Machine-learning estimates, not calculations

Compound & Functional & Remark & W_sep [J/m2] \\
\hline
cubic hafnium nitride (100)/orthorhombic LiC(101) interface & estimated r2SCAN+rVV10 & this method failed a lab check: work of separation & 1.4 \\
L10 NbIr(101)/hexagonal vanadium diboride (10-12) interface & estimated r2SCAN+rVV10 & - & 4.6 \\
B2 YAg(100)/orthorhombic Si2CN4(100) interface & estimated r2SCAN+rVV10 & this method failed a lab check: work of separation & 2.3 \\
C2/m Ni3Sn4(100) on P-3m1 AgScSe2(10-14) & estimated r2SCAN+rVV10 & this method failed a lab check: work of separation & 1.7 \\